melt-quenched amorphous Si₁₈La₁₆.₂Ti₁.₈O₆₄; ML-HSE06 hybrid DFT (remark: a learned potential made the glass); predicted energy gap including band tails: 5.26 eV
melt-quenched amorphous GeAsTeSe (atomic ratio Ge:As:Te:Se = 10:13:68:9); ML-HSE06 hybrid DFT (remark: a learned potential made the glass); predicted bandgap energy with band tails omitted: 1.34 eV
melt-quenched amorphous SiAsSbSe (atomic ratio Si:As:Sb:Se = 5:20:20:55); ML-r2SCAN+D3 (remark: a learned potential made the glass); predicted bandgap energy with band tails omitted: 1.64 eV
melt-quenched amorphous AsSbS (atomic ratio As:Sb:S = 14:18:68); ML-r2SCAN+D3 (remark: a learned potential made the glass); predicted bandgap energy with band tails omitted: 1.71 eV
melt-quenched amorphous Si–Ta–Al–O–N (18.7 at.% Si, 14.5 at.% Ta, 1.4 at.% Al, 44.5 at.% O and 20.9 at.% N); ML-HSE06 hybrid DFT (remark: a learned potential made the glass); predicted energy gap including band tails: 3.35 eV
amorphous S92Ta8 oxynitride with 31% N; ML-HSE06 hybrid DFT (remark: a learned potential made the glass); predicted energy gap including band tails: 3.53 eV
melt-quenched amorphous Si–Y–O–N (20.9 at.% Si, 17.8 at.% Y, 47.2 at.% O and 14.1 at.% N); ML-r2SCAN meta-GGA (remark: a learned potential made the glass); predicted energy gap including band tails: 3.69 eV
melt-quenched amorphous GeSiSbTeS (atomic ratio Ge:Si:Sb:Te:S = 26:9:15:29:21); ML-r2SCAN+D3 (remark: a learned potential made the glass); predicted bandgap energy with band tails omitted: 1.24 eV
melt-quenched amorphous Si–Al–O–N (22.9 at.% Si, 17.2 at.% Al, 36.5 at.% O and 23.4 at.% N); ML-HSE06 hybrid DFT (remark: a learned potential made the glass); predicted energy gap including band tails: 4.42 eV
melt-quenched amorphous GeAsTeS (atomic ratio Ge:As:Te:S = 34:20:9:37); ML-r2SCAN+D3 (remark: a learned potential made the glass); predicted bandgap energy with band tails omitted: 1.46 eV
melt-quenched amorphous Si₁₃Al₁₃.₄Y₆.₅Ta₃.₂O₆₃.₉; ML-HSE06 hybrid DFT (remark: a learned potential made the glass); predicted energy gap including band tails: 5.44 eV
melt-quenched amorphous SiSbSeS (atomic ratio Si:Sb:Se:S = 7:34:33:26); ML-HSE06 hybrid DFT (remark: a learned potential made the glass); predicted bandgap energy with band tails omitted: 2.22 eV
amorphous Si57Y43 oxynitride with 29% N; ML-HSE06 hybrid DFT (remark: a learned potential made the glass); predicted energy gap including band tails: 4.50 eV
melt-quenched amorphous Si₂₁.₄Al₁₂.₁La₂.₁O₆₄.₃; ML-r2SCAN meta-GGA (remark: a learned potential made the glass); predicted energy gap including band tails: 4.36 eV
melt-quenched amorphous Si–Al–Sc–Mg–O–N (16.3 at.% Si, 11.3 at.% Al, 10.9 at.% Sc, 3.3 at.% Mg, 36.1 at.% O and 22.1 at.% N); ML-r2SCAN meta-GGA (remark: a learned potential made the glass); predicted energy gap including band tails: 3.07 eV
melt-quenched amorphous GaSiSe (atomic ratio Ga:Si:Se = 6:9:85); ML-HSE06 hybrid DFT (remark: a learned potential made the glass); predicted bandgap energy with band tails omitted: 2.18 eV
melt-quenched amorphous Al–Si–Ti–O–N (22.4 at.% Al, 13.6 at.% Si, 4 at.% Ti, 42 at.% O and 18 at.% N); ML-r2SCAN meta-GGA (remark: a learned potential made the glass); predicted energy gap including band tails: 2.24 eV
melt-quenched amorphous GaAsTeS (atomic ratio Ga:As:Te:S = 8:43:8:41); ML-r2SCAN+D3 (remark: a learned potential made the glass); predicted bandgap energy with band tails omitted: 1.53 eV
melt-quenched amorphous GaSiTeS (atomic ratio Ga:Si:Te:S = 9:18:10:63); ML-r2SCAN+D3 (remark: a learned potential made the glass); predicted bandgap energy with band tails omitted: 1.83 eV
amorphous Si72Y23Al5 oxynitride with 23% N; ML-HSE06 hybrid DFT (remark: a learned potential made the glass); predicted energy gap including band tails: 4.73 eV
amorphous Zr51Al40Si5Ti4 oxide; ML-HSE06 hybrid DFT (remark: a learned potential made the glass); predicted energy gap including band tails: 4.75 eV
amorphous As29Sn18S53; ML-r2SCAN+D3 (remark: a learned potential made the glass); predicted bandgap energy with band tails omitted: 1.67 eV
melt-quenched amorphous GeAsSe (atomic ratio Ge:As:Se = 4:18:78); ML-r2SCAN+D3 (remark: a learned potential made the glass); predicted bandgap energy with band tails omitted: 1.64 eV
melt-quenched amorphous SiSbSeS (atomic ratio Si:Sb:Se:S = 14:6:57:23); ML-r2SCAN+D3 (remark: a learned potential made the glass); predicted bandgap energy with band tails omitted: 1.78 eV
melt-quenched amorphous GeAsSe (atomic ratio Ge:As:Se = 8:17:75); ML-HSE06 hybrid DFT (remark: a learned potential made the glass); predicted bandgap energy with band tails omitted: 2.26 eV
amorphous Si39La34Al21Ta6 oxide; ML-HSE06 hybrid DFT (remark: a learned potential made the glass); predicted energy gap including band tails: 5.61 eV
melt-quenched amorphous Si–Ta–O–N (26.3 at.% Si, 9.2 at.% Ta, 41.9 at.% O and 22.6 at.% N); ML-r2SCAN meta-GGA (remark: a learned potential made the glass); predicted energy gap including band tails: 2.37 eV
amorphous Si55La37Ta8 oxynitride with 40% N; ML-HSE06 hybrid DFT (remark: a learned potential made the glass); predicted energy gap including band tails: 3.97 eV
amorphous Si90Zn10 oxynitride with 22% N; ML-r2SCAN meta-GGA (remark: a learned potential made the glass); predicted energy gap including band tails: 3.47 eV
amorphous Si12Te26Ge9O53; ML-r2SCAN+D3 (remark: a learned potential made the glass); predicted bandgap energy with band tails omitted: 2.13 eV
amorphous Ge87Sc13 oxynitride with 19% N; ML-HSE06 hybrid DFT (remark: a learned potential made the glass); predicted energy gap including band tails: 3.77 eV
melt-quenched amorphous Si–Y–O–N (33.6 at.% Si, 3.7 at.% Y, 42.6 at.% O and 20.1 at.% N); ML-r2SCAN meta-GGA (remark: a learned potential made the glass); predicted energy gap including band tails: 3.59 eV